| crystal | space group | functional | electronic permittivity |
|---|---|---|---|
| Mg4V2O9 | P321 | ML-DFT-HSE06 | 4.13 |